Within an ML model of the study of a defect (r²SCAN+rVV10, against HSE06's band edges), As replacing Te in tetragonal Be4CdTe5 (I-4m2, tetragonal) (remark: further charges may be stable) is found to have a defect formation energy at mid-gap under the most favorable growth conditions of -0.2 eV.
In replacing Sn in orthorhombic dicalcium stannate (Imma, orthorhombic) was studied in an ML model of the study of a defect (r²SCAN, against HSE06's band edges, with one trapped carrier's self-interaction removed) (remark: further charges may be stable), where its defect formation energy at mid-gap under the most favorable growth conditions equals 0.6 eV.